Estimates, from a fitted model

For each compound: ML-estimated Debye temperature θ_D [K]; ML-estimated volume per atom [Å³]; ML-estimated highest phonon frequency [cm-1]; ML-estimated bulk modulus K [GPa]; ML-estimated total thermal conductivity [W/(cm K)]
Mo0.83Fe1.17 446 12.81 320 239 0.079
V3In4 313 18.53 274 100 0.0384
Fe7F3 354 11.69 400 114 0.120
In2Ho (I4/mmm, no. 139) 210 25.0 172 63 0.185
HoSi9Fe17Ge2 489 12.48 439 181 0.057
Cs2Ta2Ti2O 166 25.9 498 40.0 0.0182
RbY(WO4)2 315 13.50 921 107 0.0281
Sr5CuAu2O9 337 14.79 620 102 0.0185